Estimated by a model fitted to DFT

formula  symmetry  system  theory  result
zircon-type ZrSiO4  -  pair made of a Ga-on-O substitution and a P-on-Si substitution  estimated HSE06 hybrid DFT  binding energy (> 0 is attractive) for Ga_O⁺ + P_Si⁺ ⇌ (Ga_O-P_Si)²⁺ 0.36 eV
alpha-quartz silica  -  pair made of a K interstitial and a vanadium interstitial  ML-predicted HSE06 hybrid DFT  binding energy (> 0 is attractive) for K_i⁺ + vanadium_i²⁺ ⇌ (K_i-vanadium_i)³⁺ -1.33 eV
silicon-I  -  pair made of an As substitutional and a vanadium interstitial  estimated HSE06 hybrid DFT  binding energy (> 0 is attractive) for EF at midgap -0.24 eV
monoclinic ZrO2  P21/c  Ba on Zr's site next to interstitial F  ML-HSE06 hybrid DFT  binding energy (> 0 is attractive) for Ba_Zr²⁻ + F_i⁻ ⇌ (Ba_Zr-F_i)³⁻ 0.47 eV